Properties predicted by machine learning for real and hypothetical materials (not first-principles results).

CBi2 in P-3 was studied in ML-DFT (r2SCAN), where its αV/3 at 300 K equals 13.5 ppm/K.
Hf4AlCr12Ni4Pd3 in F-43m was studied in ML-DFT (r2SCAN), where its αV/3 at 300 K equals 10.6 ppm/K.
Cr2Fe3Co9Au6 in P-6m2 was studied in ML-DFT (r2SCAN), where its αV/3 at 300 K equals 14.7 ppm/K.
Within ML-r2SCAN, quasi-harmonic to first order, Fe2AsTe in P-6m2 is found to have a r2SCAN-calculated average linear thermal expansivity at T = 300 K of 15.7 ppm/K.